Estimated by a model fitted to DFT

According to ML-estimated r2SCAN+rVV10, Ni$_{2}$In$_{3}$(0001) [P$\bar{3}$m1]/Nb$_{3}$Au(111) [Pm$\bar{3}$n] has a work of separation of 3.4 J/m².

According to ML-estimated r2SCAN+rVV10, a film of TaO2 (110) on Ag2BaSnSe4 (010) (remark: this method failed a lab check: work of separation) has a work of separation of 1.3 J/m².

According to ML-estimated r2SCAN+rVV10, CuAl$_{2}$(211) [I4/mcm]/B$_{13}$C$_{2}$(0001) [R$\bar{3}$m] has a work of separation of 3.3 J/m².

At the ML-estimated r2SCAN+rVV10 level, CaAg(010) [Cmcm]/Nb(110) [Im$\bar{3}$m] shows a work of separation of 1.9 J/m².